Calculated results with some random noise added

{"formula": "cubic GaP", "case": "complex formed by O on the P site and S on the P site", "xc": "approximate HSE06", "remark": "the host may rearrange around O_P–S_P(0)", "complex binding energy for O(P)⁻ + S(P)⁺ → (O(P)-S(P))⁰ (isolated defects minus complex) [eV]": 0.97}
{"formula": "polar orthorhombic HfO2", "sg": "Pca21", "case": "complex formed by N on the O site and Sr on the Hf site", "xc": "approximate HSE06", "complex binding energy for N(O)⁻ + Sr(Hf)²⁻ → (N(O)-Sr(Hf))³⁻ (isolated defects minus complex) [eV]": -0.52}
{"formula": "rutile SnO2", "sg": "P42/mnm", "case": "complex formed by Nb on the Sn site and Sb on the Sn site", "xc": "approximate HSE06", "complex binding energy for Nb(Sn)⁺ + Sb(Sn)⁺ + e⁻ → (Nb(Sn)-Sb(Sn))⁺ (isolated defects minus complex) [eV]": -0.21}
{"formula": "quartz (SiO2)", "sg": "P3221", "case": "complex formed by Sn on the Si site and Li at an interstitial site", "xc": "approximate HSE06", "remark": "the host may rearrange around Sn_Si–Li_i(-1); the host may rearrange around Li_i(-1)", "complex binding energy for Sn(Si)⁰ + Li(i)⁻ → (Sn(Si)-Li(i))⁻ (isolated defects minus complex) [eV]": 4.72}
{"formula": "zinc-blende InP", "case": "complex formed by Be on the In site and a P antisite on the In site", "xc": "approximate HSE06", "complex binding energy for n-type limit, E_F = E_c (isolated defects minus complex) [eV]": 0.57}
{"formula": "BN", "sg": "F-43m", "case": "C on N's site next to C on N's site", "xc": "approximate HSE06", "complex binding energy for C(N)⁰ + C(N)⁺ → (C(N)-C(N))⁺ (isolated defects minus complex) [eV]": 1.11}
{"formula": "beta-Si3N4", "case": "complex formed by Hf on the Si site and a Si antisite on the N site", "xc": "approximate HSE06", "complex binding energy for neutral pair from neutral constituents (isolated defects minus complex) [eV]": 0.78}
{"formula": "4H-SiC", "sg": "P63mc", "case": "N on C's site next to P on C's site", "xc": "approximate HSE06", "complex binding energy for n-type limit, E_F = E_c (isolated defects minus complex) [eV]": 0.34}